Rough figures, taken from calculations and perturbed at random

compound & space group & case & method & result \\
\hline
c-silicon & - & Li(i)–In(Si) complex & approximate DFT-HSE06 & pairing energy for neutral defects (energy released on pairing) 1.69 eV \\
monoclinic hafnium oxide & - & Zr(Hf)–Mg(Hf) complex & approximate DFT-HSE06 & pairing energy for (Mg(Hf)–Zr(Hf))^{0} formed from Mg(Hf)^{0} + Zr(Hf)^{0} (energy released on pairing) 0.34 eV \\
alpha-quartz germanium dioxide & P3121, trigonal & Si(Ge)–N(O) complex & approximate DFT-HSE06 & pairing energy for neutral defects (energy released on pairing) -0.34 eV \\
zircon-type ZrSiO4 & - & H(i)–La(Zr) complex & approximate DFT-HSE06 & pairing energy for Fermi level at the host's own trapped electron's level (energy released on pairing) -0.52 eV \\